# Learned estimates of DFT results for known or invented materials (not calculations)

| compound | functional | remark | result |
|---|---|---|---|
| Pd(111) on ZnTiO3(0001) (ilmenite structure) | ML-r2SCAN+rVV10 with HSE06 band edges | - | barrier height Φ_Bn 2.63 eV |
| melt-quenched amorphous Al0.56Te0.38Ta0.06Ox | ML-r2SCAN with HSE06's shift | a learned potential made the glass; this method failed a lab check | estimated Tauc gap 4.06 eV |